# Machine-learning estimates for known or invented materials (not calculations)

H9ReSr (P-1, no. 2) by ML-r2SCAN shifted to the HSE06 gap => optical birefringence (λ → ∞) 0.038
AgAlF5 (Immm) by ML-r2SCAN shifted to the HSE06 gap => optical birefringence (λ → ∞) 0.28
AlCuLa2O5 (Cmc21, no. 36) by ML-r2SCAN shifted to the HSE06 gap => optical birefringence (λ → ∞) 0.047
Cs3O8PtSc3 (R-3m, no. 166) by ML-r2SCAN shifted to the HSE06 gap => optical birefringence (λ → ∞) 0.113
NdS6Y3 (P21/m, no. 11) by ML-r2SCAN shifted to the HSE06 gap => optical birefringence (λ → ∞) 0.0243
HfMo3Na2O12 (C2/c, no. 15) by ML-r2SCAN shifted to the HSE06 gap => optical birefringence (λ → ∞) 0.073
BaRe(PO4)2 (C2/m) by ML-r2SCAN shifted to the HSE06 gap => optical birefringence (λ → ∞) 0.045
BaInNa3P24Th (P21, no. 4) by ML-r2SCAN shifted to the HSE06 gap => optical birefringence (λ → ∞) 0.119
EuAl2Cl8 (I41/acd) by ML-r2SCAN+rVV10 shifted to the HSE06 gap => optical birefringence (λ → ∞) 0.0051
NaYb(CO3)F2 (Pnma) by ML-r2SCAN shifted to the HSE06 gap => optical birefringence (λ → ∞) 0.117
Ac2Br18Cl12K5Pu3 (C2/m, no. 12) by ML-r2SCAN+rVV10 shifted to the HSE06 gap => optical birefringence (λ → ∞) 0.130
Mg3P2 (trimagnesium diphosphide) (R-3c, no. 167) by ML-r2SCAN shifted to the HSE06 gap => optical birefringence (λ → ∞) 0.032
LiAg5Br2Cl4 (Amm2) by ML-r2SCAN+rVV10 shifted to the HSE06 gap => optical birefringence (λ → ∞) 0.048
SiAsSe3 (R-3) by ML-r2SCAN+rVV10 shifted to the HSE06 gap => optical birefringence (λ → ∞) 0.39
Ac15GdO24 (C2) by ML-r2SCAN shifted to the HSE06 gap => optical birefringence (λ → ∞) 0.0015
AuNi2O7SSm3 (Pm, no. 6) by ML-r2SCAN shifted to the HSE06 gap => optical birefringence (λ → ∞) 0.232
AgCdF6Rh (P42nm, no. 102) by ML-r2SCAN shifted to the HSE06 gap => optical birefringence (λ → ∞) 0.032
C18H18Cl2N2O2 (P-1, no. 2) by ML-r2SCAN+rVV10 shifted to the HSE06 gap => optical birefringence (λ → ∞) 0.41
Ca3Ga4O9 (Cmm2, no. 35) by ML-r2SCAN shifted to the HSE06 gap + spin-orbit coupling => optical birefringence (λ → ∞) 0.0257
Cu2MgN9Sr3Y3 (C2/m, no. 12) by ML-r2SCAN shifted to the HSE06 gap => optical birefringence (λ → ∞) 0.44
GeS9Sn4 (R-3m, no. 166) by ML-r2SCAN shifted to the HSE06 gap + spin-orbit coupling => optical birefringence (λ → ∞) 0.171
PrRb2S4Sc (P2/m, no. 10) by ML-r2SCAN+rVV10 shifted to the HSE06 gap => optical birefringence (λ → ∞) 0.118
Ca2S5Y2 (P-3m1, no. 164) by ML-r2SCAN+rVV10 shifted to the HSE06 gap => optical birefringence (λ → ∞) 0.047
KGe (I41/acd) by ML-r2SCAN shifted to the HSE06 gap => optical birefringence (λ → ∞) 0.0174